Approximate values: calculated results with some random noise added.

Here the Eb (positive = bound) for Fermi level at the host's own trapped hole's level for the Zr_Y–V_O complex in cubic yttria is given by approximate HSE06 hybrid DFT as about -0.54 eV.
For the N_C–S_C complex in carbon (Fd-3m), the Eb (positive = bound) for EF = Ev + Eg/2 expected from approximate HSE06 hybrid DFT is 2.70 eV.
The value we adopt for the approximate HSE06 hybrid DFT Eb (positive = bound) for (W_Hf–Y_Zr)³⁻ formed from W_Hf²⁻ + Y_Zr¹⁻ of W on Hf's site next to Y on Zr's site in HfZrO4 (Pc, an ordered alloy) is -0.42 eV.
For the Si_Al–Si_Al complex in alpha-aluminum oxide (R-3c), approximate HSE06 hybrid DFT gives the Eb (positive = bound) for (Si_Al–Si_Al)²⁺ formed from Si_Al¹⁺ + Si_Al¹⁺ as about -0.29 eV.
For the Eb (positive = bound) for EF = Ev + Eg/2 of the S_Si–V_Si complex in silicon, approximate HSE06 hybrid DFT yields 2.61 eV.
For Al on Si's site next to interstitial H in ZrSiO4 (I41/amd), the Eb (positive = bound) for p-type limit, EF = Ev at the approximate HSE06 hybrid DFT level of theory is 0.3 eV.
Note that the approximate r2SCAN meta-GGA Eb (positive = bound) for (N_O–Ta_Hf)⁶⁺ formed from N_O⁵⁺ + Ta_Hf¹⁺ for the N_O–Ta_Hf complex in o-hafnia (Pca21) (remark: the host may rearrange around N_O–Ta_Hf(+6); N_O–Ta_Hf(+6) may not be converged; the host may rearrange around N_O(+5); N_O(+5) may not be converged) is about -0.6 eV.
The approximate HSE06 hybrid DFT Eb (positive = bound) for (Al_Zn–Si_Ga)²⁺ formed from Al_Zn¹⁺ + Si_Ga¹⁺ for the Al_Zn–Si_Ga complex in IGZO (P2/m, long-range-ordered alloy) is 0.16 eV.
Here the Eb (positive = bound) for EF = Ev + Eg/2 for the Si_Al–Y_Al complex in α-aluminum oxide (R-3c) is given by approximate HSE06 hybrid DFT as 0.11 eV.
The short answer is that the approximate HSE06 hybrid DFT Eb (positive = bound) for p-type limit, EF = Ev for the C_P–Si_In complex in indium(III) phosphide is about 0.6 eV.
For the C_As–Te_As complex in gallium(III) arsenide, approximate HSE06 hybrid DFT gives the Eb (positive = bound) for p-type limit, EF = Ev as about 0.0 eV.
Note that the approximate HSE06 hybrid DFT Eb (positive = bound) for Fermi level at the host's own trapped hole's level for the In_Hf–Si_Hf complex in baddeleyite-type hafnia (remark: the host may rearrange around In_Hf–Si_Hf(+2); the host may rearrange around In_Hf(+1)) is about 0.29 eV.
